Machine-learning estimates, not calculations

hexagonal KSnAs(10-10)/β-ZrMo2O8(20-1)
functional: ML-estimated r²SCAN+rVV10
work per unit area to separate the interface into two free surfaces: 0.96 J m⁻²

P-62m Pt2Ge(11-21) on I4/mmm In(101)
functional: ML-estimated r²SCAN+rVV10
work per unit area to separate the interface into two free surfaces: 2.12 J m⁻²

I4/mcm Ta5Si3(110) on I4/mcm Mo5Ge3(101)
functional: ML-estimated r²SCAN+rVV10
work per unit area to separate the interface into two free surfaces: 4.33 J m⁻²

tetragonal Pd4Se(001)/tetragonal Ba4Sb2O(001)
functional: ML-estimated r²SCAN+rVV10
remark: this method failed a lab check: work of separation
work per unit area to separate the interface into two free surfaces: 2.12 J m⁻²

tetragonal Pd4S(110)/perovskite Ti3AlC(100)
functional: ML-estimated r²SCAN+rVV10
work per unit area to separate the interface into two free surfaces: 4.62 J m⁻²

Zn(0001) in contact with Sr-terminated cubic perovskite-structured SrMoO3(001)
functional: ML-estimated r²SCAN+rVV10
remark: this method has passed no lab check, and failed one on pairs that react
reversible work per unit area to separate the interface into two free surfaces: 0.97 J m⁻²

tetragonal ZnCN2(110)/monoclinic AlWO4(20-1)
functional: ML-estimated r²SCAN+rVV10
work per unit area to separate the interface into two free surfaces: 1.02 J m⁻²

hexagonal Zr(0001)/orthorhombic CsPbBr3(010)
functional: ML-estimated r²SCAN+rVV10
remark: this method failed a lab check: work of separation
work per unit area to separate the interface into two free surfaces: 1.92 J m⁻²

Fd-3m Ca2Ta2O7(110) on Pm-3m BaSnO3(110)
functional: ML-estimated r²SCAN+rVV10
work per unit area to separate the interface into two free surfaces: 1.2 J m⁻²

Pa-3 RuTe2(111) on P-3m1 CaMg2Bi2(0001)
functional: ML-estimated r²SCAN+rVV10
work per unit area to separate the interface into two free surfaces: 1.06 J m⁻²

monoclinic La2Si2O7(011)/hexagonal MoS2(0001)
functional: ML-estimated r²SCAN+rVV10
work per unit area to separate the interface into two free surfaces: 0.32 J m⁻²

B2 TiRe(110)/CsCl-type NdCd(110)
functional: ML-estimated r²SCAN+rVV10
work per unit area to separate the interface into two free surfaces: 3.2 J m⁻²

orthorhombic ZrSi(111)/cubic Ir(100)
functional: ML-estimated r²SCAN+rVV10
work per unit area to separate the interface into two free surfaces: 4.9 J m⁻²

Ir(111) in contact with SiC(11−20) (4H type)
functional: ML-estimated r²SCAN+rVV10
remark: this method failed its lab check
reversible work per unit area to separate the interface into two free surfaces: 4.11 J m⁻²

hexagonal C(0001)/cubic HfN(100)
functional: ML-estimated r²SCAN+rVV10
work per unit area to separate the interface into two free surfaces: 0.79 J m⁻²

L12 HfIr3(110)/cubic ScAl3(110)
functional: ML-estimated r²SCAN+rVV10
work per unit area to separate the interface into two free surfaces: 6.19 J m⁻²

Co(0001) in contact with Sr-terminated orthorhombic perovskite-structured SrHfO3(010)
functional: ML-estimated r²SCAN+rVV10
remark: this method failed a lab check: a work of adhesion's change between two substrates
reversible work per unit area to separate the interface into two free surfaces: 1.27 J m⁻²

hexagonal SrAgP(10-14)/tetragonal GeO2(100)
functional: ML-estimated r²SCAN+rVV10
work per unit area to separate the interface into two free surfaces: 0.95 J m⁻²

hexagonal Co(0001)/tetragonal CuAlS2(101)
functional: ML-estimated r²SCAN+rVV10
remark: this method failed a lab check: work of separation
work per unit area to separate the interface into two free surfaces: 1.58 J m⁻²

tetragonal Ni2B(101)/tetragonal CuAl2(211)
functional: ML-estimated r²SCAN+rVV10
work per unit area to separate the interface into two free surfaces: 3.87 J m⁻²

marcasite-type CuSe2(010)/tetragonal AgGaSe2(101)
functional: ML-estimated r²SCAN+rVV10
remark: this method failed a lab check: work of separation
work per unit area to separate the interface into two free surfaces: 0.35 J m⁻²

orthorhombic RuGa2(111)/orthorhombic KO(110)
functional: ML-estimated r²SCAN+rVV10
work per unit area to separate the interface into two free surfaces: 0.93 J m⁻²

hexagonal Tm(0001)/orthorhombic LiC(101)
functional: ML-estimated r²SCAN+rVV10
remark: this method failed a lab check: work of separation
work per unit area to separate the interface into two free surfaces: 1.51 J m⁻²

β′-TaRu(101)/β-Mo2N(001)
functional: ML-estimated r²SCAN+rVV10
work per unit area to separate the interface into two free surfaces: 4.52 J m⁻²